Estimated by a model fitted to DFT

crystal  symmetry  case  theory  result
4H-SiC  -  Ga–F complex (Ga_{C}–F_{i})  surrogate HSE06  binding energy of the complex for (Ga_{C}–F_{i})²⁻ from Ga_{C}⁻ + F_{i}⁻ (positive = bound) -0.1 eV
α-quartz SiO2  P3221  N–vacancy complex (NO–VSi)  ML-predicted HSE06  binding energy of the complex for neutral defects (positive = bound) 3.3 eV